# Estimates from a network trained on simulations for real and hypothetical materials

compound; theory; remark; gate threshold voltage shift [V]
a-SiO₂/(P,Ta)Ox/a-HfO₂ (P:Ta = 75:25 in the interlayer); ML-r²SCAN; "a learned potential made the glass; this method failed a lab check; the HfO2 is largely crystalline"; -0.52
amorphous SiO₂/HfO₂ with a mixed-oxide dipole layer (50% Mg, 50% Ho, 10.9×10¹⁴ cations/cm²); ML-r²SCAN; "a learned potential made the glass; this method failed a lab check; the HfO2 is largely crystalline"; -0.34
a-SiO₂/(Pm,Tc)Ox/a-HfO₂ (Pm:Tc = 75:25 in the interlayer); ML-r²SCAN; "a learned potential made the glass; this method failed a lab check; the HfO2 is largely crystalline"; -0.45
amorphous SiO2/HfO2 with an oxide layer of 50% B and 50% Ra; ML-r²SCAN; "a learned potential made the glass; this method failed a lab check; the HfO2 is largely crystalline"; -0.93